Surrogate-model predictions

We ran ML-r²SCAN+rVV10 on hexagonal Be(0001)/tetragonal Cr<sub>5</sub>B<sub>3</sub>(001) and found that its separation work is 5.27 J m-2.

We ran ML-r²SCAN+rVV10 on hexagonal Nb<sub>2</sub>AlC(0001)/orthorhombic Cr<sub>3</sub>C<sub>2</sub>(101) and found that its separation work is 5.03 J m-2.

When orthorhombic NiSi(001)/tetragonal HfH<sub>2</sub>(112) is calculated with ML-r²SCAN+rVV10, the separation work is 3.68 J m-2.

When P6/mmm NdGa2(10-12) on Fm-3m YSb(100) is calculated with ML-r²SCAN+rVV10, the separation work is 1.49 J m-2.